These calculated values have been blurred a little, so none is exact

Within approximate r2SCAN, interstitial zirconium (Zr(i)) diffusion in zircon-type HfSiO4 in I4_1/amd (+2 charge state) is found to have an energy barrier for migration along [0 0 1] of 0.67 eV. O migration by the interstitial mechanism in CaF2 in Fm-3m (fluorite-type, charge -2) was studied in approximate HSE06 (remark: In r2SCAN a form with the displaced host atom further from the guest, or the host further rearranged, lies up to 0.1 eV below the lowest compact form), where its 3D migration barrier equals 1.44 eV. Within approximate r2SCAN, interstitial oxygen (O(i)) diffusion in fcc Ir in Fm-3m is found to have a 3D migration barrier of 3.16 eV. Diffusion of platinum-site rhenium via platinum vacancies in fcc Pt in Fm-3m was studied in approximate r2SCAN, where its 3D migration barrier equals 3.04 eV. Within approximate r2SCAN, Si migration by the interstitial mechanism in ZnS in F-43m (zinc-blende, charge 0) (remark: At the highest saddle the closed shell isn't the lowest electronic state) is found to have a 3D migration barrier of 1.05 eV. Interstitial zirconium (Zr(i)) diffusion in orthorhombic YF3 in Pnma (+4 charge state) was studied in approximate r2SCAN (remark: The lowest form's or the saddle's largest moves, in the smaller cell and then in HSE06, add up to over 0.8 Å, so HSE06's value is less sure), where its energy barrier for migration along [0 1 0] equals 1.8 eV. Interstitial boron (B(i)) diffusion in tetragonal ZrO2 in P4_2/nmc (+3 charge state) was studied in approximate HSE06 (remark: With this defect the whole of the smaller supercell can distort from the tetragonal structure, and fall in r2SCAN by 0.2 eV), where its energy barrier for migration within the (0 0 1) plane equals 1.33 eV. Interstitial zinc (Zn(i)) diffusion in θ-Al2O3 in C2/m (+2 charge state) was studied in approximate HSE06, where its energy barrier for migration along [0 1 0] equals 0.73 eV. S migration by the interstitial mechanism in HfO2 in Pca21 (polar orthorhombic, charge -2) was studied in approximate r2SCAN, where its energy barrier for migration along [0 0 1] equals 1.01 eV. Within approximate r2SCAN, interstitial hydrogen (H(i)) diffusion in zinc-blende GaP in F-43m (+1 charge state) is found to have a 3D migration barrier of 0.82 eV. Within approximate r2SCAN, interstitial argon (Ar(i)) diffusion in 3C-SiC in F-43m (neutral) is found to have a 3D migration barrier of 1.71 eV. Within approximate r2SCAN, diffusion of boron-site zirconium via boron vacancies in zinc-blende BN in F-43m (-2 charge state) is found to have a 3D migration barrier of 5.29 eV. Ni migration by the interstitial mechanism in Y2O3 in Ia-3 (bixbyite, charge +2, unpaired electrons: 2) was studied in approximate HSE06, where its 3D migration barrier equals 1.06 eV. Interstitial platinum (Pt(i)) diffusion in rhombohedral LiTaO3 in R3c (+2 charge state) was studied in approximate r2SCAN, where its 3D migration barrier equals 1.14 eV. Diffusion of carbon-site selenium via carbon vacancies in diamond-cubic C in Fd-3m (neutral) was studied in approximate r2SCAN (remark: r2SCAN's barrier changed by +0.40 eV from the smaller supercell to the larger, so it may not be converged in the cell's size; The program warned of excitonic_instability at the lowest form or on the highest hop, so an electronic state may not be the lowest; At the highest saddle the closed shell isn't the lowest electronic state), where its 3D migration barrier equals 8.44 eV. Within approximate r2SCAN, diffusion of gold-site germanium via gold vacancies in fcc Au in Fm-3m is found to have a 3D migration barrier of 0.64 eV. Interstitial copper (Cu(i)) diffusion in wurtzite BeO in P6_3mc (+1 charge state) was studied in approximate r2SCAN, where its energy barrier for migration within the (0 0 1) plane equals 0.03 eV. Within approximate r2SCAN, Si migration by the vacancy mechanism in Ru in P63/mmc (hcp, on Ru's site, paired with a vacancy of Ru) is found to have a 3D migration barrier of 1.59 eV. Within approximate r2SCAN, Mg migration by the vacancy mechanism in AlAs in F-43m (zinc-blende, on Al's site, paired with a vacancy of Al, charge -4) (remark: The guest and the vacancy have formal charges of one sign, so they may repel, and be kept together only by the definition; In r2SCAN a form with the empty site further from the guest, or the host further rearranged, lies up to 0.3 eV below the lowest compact form; The r2SCAN search in 216 sites also met a path whose top is at only about 1.5 eV) is found to have a 3D migration barrier of 1.71 eV.